K₉Tl₃Sb₄ (No. 221) by ML-r2SCAN+rVV10 => formation energy -0.5 eV atom⁻¹
amorphous ZrO₂/largely disordered LaZr interface, interfacial oxygen 7 nm⁻² by ML-r2SCAN (remark: a learned potential made the glass; this method failed a lab check) => effective gate work function φm,eff 3.5 eV
a-Zn₀.₆₈Zr₀.₁₈Ta₀.₁Ga₀.₀₄Ox by ML-r2SCAN+rVV10 (remark: a learned potential made the glass) => modulus of elasticity 101 GPa
Na₃Tm₂GaSe₆ (No. 12), hafnium substitutional on gallium (HfGa) by ML-DD-RSH-CAM (remark: further charges may be stable; 4f levels left out) => (0/-) CTL above the VBM 2.5 eV
a-Ge–Si–Sb–Se–S (10 at.% Ge, 24 at.% Si, 22 at.% Sb, 27 at.% Se and 17 at.% S) by ML-r2SCAN+D3 (remark: a learned potential made the glass) => E_form -0.2 eV atom⁻¹
CaBi2O4 (Fd-3m) by ML-PBE0 => optical permittivity ε_opt 4.4
Sr₃Ni₅Pd₅Se₂ (No. 186) by ML-r2SCAN => rigidity modulus 36 GPa
Al₀.₀₆₂₅Ga₀.₉₃₇₅As₀.₅₆₂₅Sb₀.₄₃₇₅/In₀.₆₂₅Al₀.₃₇₅As heterojunction, pseudomorphic on MgSe(110) by ML-HSE06+SOC (remark: this method failed a lab check) => ΔEv (Al₀.₀₆₂₅Ga₀.₉₃₇₅As₀.₅₆₂₅Sb₀.₄₃₇₅ relative to In₀.₆₂₅Al₀.₃₇₅As) 0.5 eV
Ca5La2Zr5 (P-42m) by ML-r2SCAN => bare plasma frequency ωpl 1.9 eV
Pd (I4/mmm), dilute Ru solute by ML-r2SCAN => ΔH_sol (elemental solute reference) 0.5 eV
Co₂MnN₃ (No. 160) by ML-r2SCAN => rigidity modulus 66 GPa
BaScAlS₄ (No. 74) by ML-r2SCAN => effective hole mass 0.9 m₀
WPtAg (112) (No. 129) by ML-r2SCAN => work function φ 4.6 eV
Fm-3m MgO(100) on R-3c GaBO3(10-11) by ML-r2SCAN+rVV10 (remark: this method failed a lab check) => work of interfacial separation 0.9 J/m²
AlGaS₃ (No. 38) by ML-r2SCAN => direction-averaged phonon thermal conductivity of the isotopically pure crystal at 300 K from the Boltzmann transport equation with r2SCAN 12 W/mK
BaMgIn2Ga (I-4m2) by ML-r2SCAN => bare plasma frequency ωpl 3.9 eV
V₂O₅(001) (P2₁/m)/Sr₃P₂O₈(0001) (R3̄m) interface by ML-r2SCAN+rVV10 with HSE06 band edges => ΔEv (V₂O₅ relative to Sr₃P₂O₈) -1.8 eV
K₂PbZrS₄ (001) (No. 10) by ML-r2SCAN+rVV10 => surface energy per unit area 0.5 J/m²
Tm2NiAg (Fm-3m) by ML-r2SCAN => electrical resistivity at 300 K 15 μΩ-cm
ZnIn₂SnP₄ (No. 82), temperature: 300 by ML-r2SCAN+rVV10 => direction-averaged phonon thermal conductivity of the isotopically pure crystal at 300 K from the Boltzmann transport equation with r2SCAN 41 W/mK
I4/mmm Y2BiO2(101) on P42/mnm TiO2(101) by ML-r2SCAN+rVV10 with HSE06 band edges (remark: this method failed a lab check) => electron Schottky barrier 0.4 eV
Na2ZnSnS4 (I-4) by ML-r2SCAN => optical permittivity ε_opt 4.3
ZnGeO₃ (No. 161), scandium substitutional on germanium (ScGe), under the most favorable growth conditions for the defect by ML-r2SCAN with HSE06 band edges (remark: further charges may be stable) => E_form (EF at midgap) 1.2 eV
Ca9As2S6 (P1) by ML-HSE06 => estimated band-gap energy 1.9 eV